Surrogate-model predictions

crystal  symmetry  case  method  remark  result
cubic GaAs  -  complex of substitutional Se on the As site and Cr at an interstitial site  ML-estimated HSE06 hybrid DFT  shallow levels aren't counted  (+/0) donor level above the valence band 1.31 eV
HfZrO₄  Pc  complex of substitutional Li on the Zr site and substitutional Si on the Hf site, an ordered alloy  surrogate HSE06 hybrid DFT  shallow levels aren't counted  acceptor ionization energy (0/-) 1.22 eV
wurtzite GaN  -  complex of substitutional C on the N site and Cu at an interstitial site  estimated HSE06 hybrid DFT  shallow levels aren't counted  (+/0) donor level above the valence band 1.04 eV
A-La₂O₃  -  complex of substitutional Se on the O site and Co at an interstitial site  surrogate HSE06 hybrid DFT  shallow levels aren't counted  (4+/3+) transition level above the valence band 1.3 eV
low quartz (SiO₂)  -  complex of substitutional As on the Si site and substitutional Y on the Si site  ML-HSE06 hybrid DFT  shallow levels aren't counted  (0/2-) transition level above the valence band 5.35 eV
monoclinic HfO₂  P2₁/c  complex of H at an interstitial site and Mn at an interstitial site  ML-predicted HSE06 hybrid DFT  shallow levels aren't counted  (5+/4+) transition level above the valence band 1.22 eV
bixbyite In₂O₃  Ia3̄  complex of a vacant O site and Na at an interstitial site  ML-predicted HSE06 hybrid DFT  shallow levels aren't counted  (3+/2+) triple donor level above the valence band 2.23 eV
wurtzite AlN  -  complex of substitutional Na on the Al site and O at an interstitial site  surrogate HSE06 hybrid DFT  shallow levels aren't counted  (2+/+) double donor level above the valence band 0.2 eV
rock-salt MgO  -  complex of substitutional Cl on the O site and Na at an interstitial site  ML-HSE06 hybrid DFT  shallow levels aren't counted  (2+/0) transition level above the valence band 6.42 eV
α-Al₂O₃  -  complex of Na at an interstitial site and Na at an interstitial site  ML-predicted HSE06 hybrid DFT  shallow levels aren't counted  (2+/0) transition level above the valence band 6.84 eV
h-BN  P6₃/mmc  complex of substitutional Ag on the B site and substitutional Sr on the B site  surrogate HSE06 hybrid DFT  shallow levels aren't counted  (-/2-) double acceptor level above the valence band 3.29 eV
zinc-blende ZnS  -  complex of substitutional Si on the Zn site and Cl at an interstitial site  estimated HSE06 hybrid DFT  shallow levels aren't counted  (+/-) transition level above the valence band 2.77 eV
4H-SiC  -  complex of substitutional P on the Si site and a vacant C site  estimated HSE06 hybrid DFT  shallow levels aren't counted  (2+/+) double donor level above the valence band 0.97 eV
rutile (TiO₂)  -  complex of a vacant O site and K at an interstitial site  surrogate HSE06 hybrid DFT  shallow levels aren't counted  (3+/+) transition level above the valence band 3.06 eV
zinc-blende InP  F-43m  Mg on In's site next to Na on In's site  ML-estimated HSE06 hybrid DFT  shallow levels aren't counted  acceptor ionization energy (0/-) 0.15 eV
2H-WSe₂  -  complex of substitutional Al on the W site and substitutional Mo on the W site  surrogate HSE06 hybrid DFT  shallow levels aren't counted  acceptor ionization energy (0/-) 0.24 eV
C  Fd3̄m  complex of a C interstitial and F at an interstitial site  ML-estimated HSE06 hybrid DFT  shallow levels aren't counted  (-/2-) double acceptor level above the valence band 5.14 eV
tetragonal SrTiO₃  -  complex of substitutional As on the Sr site and substitutional Si on the Ti site  ML-estimated HSE06 hybrid DFT  shallow levels aren't counted  (+/-) transition level above the valence band 2.81 eV
diamond cubic Si  Fd-3m  Sb on Si's site next to interstitial Co  estimated HSE06 hybrid DFT  shallow levels aren't counted  (2+/+) double donor level above the valence band 0.74 eV
monoclinic ZrO₂  P2₁/c  complex of substitutional C on the O site and substitutional W on the Zr site  ML-estimated HSE06 hybrid DFT  shallow levels aren't counted  (4+/0) transition level above the valence band 2.38 eV
wurtzite ZnO  P6₃mc  complex of substitutional C on the Zn site and a vacant O site  ML-predicted HSE06 hybrid DFT  shallow levels aren't counted  (4+/2+) transition level above the valence band 1.17 eV
C-type Y₂O₃  -  complex of substitutional F on the O site and Co at an interstitial site  surrogate HSE06 hybrid DFT  shallow levels aren't counted  (-/2-) double acceptor level above the valence band 5.42 eV
diamond-cubic Ge  -  complex of substitutional S and Cr at an interstitial site  ML-estimated HSE06 hybrid DFT  shallow levels aren't counted  (+/0) donor level above the valence band 0.59 eV
rhombohedral LaAlO₃  R3̄c  complex of substitutional As on the O site and Na at an interstitial site  ML-predicted HSE06 hybrid DFT  shallow levels aren't counted  (2+/+) double donor level above the valence band 2.12 eV